Surrogate-model predictions for materials that may not exist (not simulated directly):

Formula & Method & φ$_{Bn}$ [eV] \\
\hline
zinc blende-type BN(110)–Ni(111) interface & ML-r²SCAN+rVV10 with HSE06 band edges & 3.10 \\